Machine-learning estimates, not calculations

Crystal  Theory  Remark  W_sep [J/m2]
MoB2(10-11) grown on TaN(10-11) (P-62m)  ML-estimated r²SCAN+rVV10  -  3.91
Al(100) grown on BaO(100)  ML-estimated r²SCAN+rVV10  this method failed a lab check: work of separation  1.01
P63/mmc Nb2GaC(0001) on P63/mmc RhTe(10-10)  ML-estimated r²SCAN+rVV10  -  3.42
Sc3InN(110) grown on BeSe(110)  ML-estimated r²SCAN+rVV10  this method failed a lab check: work of separation  1.07
C2/m NbSb2(20-1) on I4/mcm CsN3(112)  ML-estimated r²SCAN+rVV10  this method failed a lab check: work of separation  0.44
Im-3m Mo(100) on P6/mmm LaCu2(10-10)  ML-estimated r²SCAN+rVV10  -  3.77
YPt2(110) grown on Ta3S2(010)  ML-estimated r²SCAN+rVV10  -  1.48
MgAu(100) grown on HfGe2(021)  ML-estimated r²SCAN+rVV10  -  1.9
CoAl(110)/V-terminated V2AlC(0001) interface  ML-estimated r²SCAN+rVV10  this method has passed no lab check, and failed one on pairs that react  4.88
ScGe(111) grown on NbP(001)  ML-estimated r²SCAN+rVV10  -  3.33
RhTe(10-10) grown on Ag2SO4(011)  ML-estimated r²SCAN+rVV10  this method failed a lab check: work of separation  0.69
MgAu(111) grown on Ta2C(10-10)  ML-estimated r²SCAN+rVV10  -  3.39
V6C5(0001) grown on Al4CO4(110)  ML-estimated r²SCAN+rVV10  this method failed a lab check: work of separation  1.71
Mo3Ga(110) grown on hexagonal NbN(10-10)  ML-estimated r²SCAN+rVV10  -  3.46
Ir(111) grown on Cs2SnCl6(111)  ML-estimated r²SCAN+rVV10  this method failed a lab check: work of separation  0.68
La(001) on W-ended W2B(001) (CuAl2 structure)  ML-estimated r²SCAN+rVV10  this method has passed no lab check, and failed one on pairs that react  2.99
Ir(100) grown on CaH2(011)  ML-estimated r²SCAN+rVV10  this method failed a lab check: work of separation  2.94
YbIn(100) grown on Ta2B(101)  ML-estimated r²SCAN+rVV10  -  3.28
HoAs(100) grown on K2Te(111)  ML-estimated r²SCAN+rVV10  this method failed a lab check: work of separation  0.32
V2GaC(0001) grown on Ni2In3(10-10)  ML-estimated r²SCAN+rVV10  -  3.85
V(110)/TaC(001) interface  ML-estimated r²SCAN+rVV10  this method has passed no lab check, and failed one on pairs that react  4.32
Pnma Pt2Ge3(100) on R3m GeTe(11-20)  ML-estimated r²SCAN+rVV10  this method failed a lab check: work of separation  1.51
SnO(001) grown on KLaO2(10-14)  ML-estimated r²SCAN+rVV10  -  0.41
Fm-3m LaMg3(110) on R-3m PdCoO2(0001)  ML-estimated r²SCAN+rVV10  -  4.91